Approximate values from a learned model for real and hypothetical materials (not first-principles results):

[ML-r2SCAN meta-GGA] LaBi2AlO (lanthanum bismuth aluminum oxide) [P4/mmm]: Poisson ratio = 0.324
[ML-r2SCAN + spin-orbit coupling] C36H28Ta2NiO2 [P-1]: conduction spin splitting coefficient α = 0.0000 eV Å